| crystal | symmetry | case | functional | remark | result |
|---|---|---|---|---|---|
| amorphous Fe0.67W0.16Al0.08B0.09 | - | - | ML-r²SCAN | a learned potential made the glass | formation energy per atom 0.15 eV per atom |
| Al2Nb3Ta8 | P-1, triclinic | (0 1 -1) slab | ML-r²SCAN | - | work function Φ 4.34 eV |
| TiMn4C5 | P-6m2, hexagonal | - | ML-r²SCAN | - | predicted E_gap 0.00 eV |
| GaNi2Ti2Sb | I-42d, tetragonal | antimony-site tin | ML-r2SCAN with HSE06 band edges | further charges may be stable | (0/−1) acceptor level above the valence band 0.02 eV |